# Estimates from a network trained on simulations for possibly hypothetical materials

Crystal	Symmetry	System	Theory	Remark	Result
MgBr2	Pa-3	Se on Br's site	ML-r²SCAN with HSE06 band edges	further charges may be stable	acceptor ionization energy (0/-) 2.06 eV
MoS$_{2}$(0001) (P6$_{3}$/mmc)/CdTe(110) (F$\bar{4}$3m) heterojunction	-	-	ML-r²SCAN+rVV10 with HSE06 band edges	-	VBO (MoS$_{2}$ relative to CdTe) -0.20 eV
ScTiAl	P6$_{3}$/mmc, hexagonal	-	ML-r²SCAN	-	intraband plasma frequency 2.12 eV
β-Al1.25In0.5Ga0.25O3/β-Al0.5Y1.5O3 on β-Al0.5In0.5GaO3(010)	-	-	an ML model of a dielectric-dependent hybrid + SOC	this method failed a lab check	VBO (β-Al$_{1.25}$In$_{0.5}$Ga$_{0.25}$O$_{3}$ relative to β-Al$_{0.5}$Y$_{1.5}$O$_{3}$) -0.21 eV
CoAl(110) on BaO-ended BaZrO3(001) (cubic perovskite structure)	-	-	ML-r²SCAN+rVV10	this method failed a lab check	ideal work of separation (W$_{sep}$) 0.85 J m-2
Y$_{2}$Ga$_{4}$MoPd$_{7}$	I4/m, tetragonal	-	ML-GGA-PBEsol	-	resistivity ρ at 300 K 55 micro-ohm cm
V$_{4}$As$_{3}$ on a GaN(000$\bar{1}$) substrate	-	-	ML-r²SCAN	-	interfacial energy per unit area (γ$_{int}$) 1.74 J m-2
Sr$_{2}$Ca$_{3}$N$_{3}$P$_{2}$	Pnma, orthorhombic	(010) slab	ML-BEEF-vdW, on RPBE's structures	-	BEEF-vdW hydrogen adsorption energy E$_{ads}$ -0.89 eV
KRaZr2F11	I4/m	-	ML-r²SCAN	without LO-TO splitting	highest optical phonon frequency at Γ 543 cm⁻¹
β-Al0.75Ga1.25O3/β-Al0.75In0.5Ga0.75O3 on β-AlIn0.25Ga0.75O3(−201)	-	-	an ML model of a dielectric-dependent hybrid + SOC	this method failed a lab check	CBO (β-Al$_{0.75}$In$_{0.5}$Ga$_{0.75}$O$_{3}$ relative to β-Al$_{0.75}$Ga$_{1.25}$O$_{3}$) -0.39 eV
bilayer CdSeO3(H2O)	-	-	ML-r²SCAN+rVV10	this method failed a lab check	interfacial work of separation 0.256 J m-2
Ba4AsBr5	Immm	-	ML-r²SCAN+rVV10	-	hole effective mass 1.70 m₀
1L MoSe$_{2}$ in contact with RuO$_{2}$(110)	-	-	ML-r²SCAN+rVV10	-	work of adhesion W$_{adh}$ for rigid separation 0.42 J m-2
Gd2Y4TaSbO14	C2/m	(100) surface	ML-RPBE	-	DFT-RPBE adsorption energy E$_{ads}$ of H 0.04 eV
AlAs$_{0.625}$Sb$_{0.375}$/In$_{0.125}$Ga$_{0.875}$As$_{0.5}$P$_{0.5}$, strained to Al$_{0.5}$Ga$_{0.5}$P (001)	-	-	ML-HSE06 + SOC	this method failed a lab check	VBO (AlAs$_{0.625}$Sb$_{0.375}$ relative to In$_{0.125}$Ga$_{0.875}$As$_{0.5}$P$_{0.5}$) 0.41 eV
Na$_{3}$SiH$_{7}$	C2/m, monoclinic	-	ML-r²SCAN	-	predicted energy band gap 2.99 eV